Surrogate-model predictions

crystal & theory & remark & result \\
\hline
hexagonal Mg(0001)/tetragonal PaAs₂(001) & surrogate r²SCAN+rVV10 & - & work of separation (WoS) 1.32 J/m² \\
CsCl-type LiTl(100)/tetragonal Bi₂OS₂(001) & surrogate r²SCAN+rVV10 & this method failed a lab check: work of separation & work of separation (WoS) 0.76 J/m² \\
Ni(111)/calcite-type MgCO₃(101̄4) & surrogate r²SCAN+rVV10 & this method failed a lab check: a work of adhesion's change between two substrates & interfacial cleavage energy 0.66 J/m² \\
Fm-3m SrCl2(111) on Cmc21 Zn2PN3(100) & surrogate r²SCAN+rVV10 & - & work of separation (WoS) 0.32 J/m² \\
Ccce AuSn4(010) on Im-3m Nb(100) & surrogate r²SCAN+rVV10 & - & work of separation (WoS) 3.11 J/m² \\
Cd(0001)/X2 oxyorthosilicate-type Y₂SiO₅(001) & surrogate r²SCAN+rVV10 & this method failed a lab check: a work of adhesion's change between two substrates & interfacial cleavage energy 0.63 J/m² \\
hexagonal YB₂(101̄1)/cubic YH₂(111) & surrogate r²SCAN+rVV10 & - & work of separation (WoS) 1.77 J/m² \\
cubic LaPb₃(100)/rock-salt KI(110) & surrogate r²SCAN+rVV10 & this method failed a lab check: work of separation & work of separation (WoS) 0.36 J/m² \\